| Compound | Space group | Functional | ε_s |
|---|---|---|---|
| PtHfO3 | P63 | ML-r²SCANh | 16.3 |
| MgSr2Na3F9 | Pnma | ML-DFT-r2SCAN | 7.5 |
| GaRb3S3 | P21/c | ML-r²SCAN and r²SCAN+rVV10 | 7.8 |
| FeMgBr4 | P-1 | ML-r²SCAN+U+rVV10 and HSE06 | 6.6 |
| La2MgO4 | Fd-3m | ML-DFT-HSE06 | 20.3 |
| HgSrO2 | R-3m | ML-r²SCAN0 | 6.30 |
| Rb3ZnO5P | R3 | ML-DFT-r2SCAN | 6.8 |
| HfLu4O8 | Cmc21 | ML-DFT-r2SCAN | 11.8 |
| Bi2Cu4ScSbS8 | P4/mbm | ML-r²SCAN and HSE06 | 31.4 |
| Pb3Ti3Ca4Ba2O18 | C2 | ML-r²SCAN0 | 34.9 |
| MgCaBa2S4 | P-1 | ML-r²SCAN+rVV10 | 12.5 |
| Hf2CuKSe5 | Cmcm | ML-r²SCANh | 24.4 |
| CaCu(TeO3)2 | C2/c | ML-r²SCAN and HSE06 | 9.3 |
| AlSr2GeAs | P21/m | ML-r²SCAN and r²SCAN+rVV10 | 20.2 |
| Sn3CdAl4O12 | R-3 | ML-DFT-HSE06 | 10.8 |
| AlSiC2 | P-3m1 | ML-DFT-r2SCAN | 13.2 |
| Ga5Y3O12 | I-43m | ML-DFT-r2SCAN | 12.2 |
| Ba3SmB3O9 | R-3 | ML-DFT-r2SCAN | 12.2 |
| BiFeO3 | Pnma | ML-DFT-r2SCAN | 79 |
| GaB3Sb4 | P-43m | ML-HSEsol | 12.5 |
| Sr6ScAlB6O18 | R-3 | ML-DFT-r2SCAN | 10.1 |
| MgNi2F6 | P42/mnm | ML-DFT-r2SCAN | 5.17 |
| ZrRb2F6 | P63mc | ML-DFT-r2SCAN | 7.2 |
| Ni3Fe3P4O16 | P1 | ML-r²SCAN+U and HSE06 | 8.2 |
| NbZrY5O12 | P1 | ML-DFT-r2SCAN | 21.6 |
| beta-Al2Ca3N4 | - | ML-r²SCANh | 16.7 |
| Al2ReSi | P42/mnm | ML-DFT-r2SCAN | 28.2 |
| NiTcO4·H2O | C2/c | ML-r²SCAN+U and HSE06 | 6.8 |
| V2Hf5Ca3N10 | Cc | ML-r²SCANh | 34.3 |
| Ag2TaK3S6O21 | P-1 | ML-r²SCAN+U and PBEsol+U | 7.3 |
| Te4O9 | R-3 | ML-r²SCAN and r²SCAN+rVV10 | 18.3 |
| CuBaSi4O10 | P4/ncc | ML-r²SCAN and HSE06 | 6.15 |